Predictions of a model fitted to DFT for materials that may not exist (not calculations)

formula, space group, theory, r2SCAN band gap with spin-orbit coupling [eV]
(B10H6)(B8H4As2), P-1, ML-r2SCAN with spin–orbit coupling, 3.31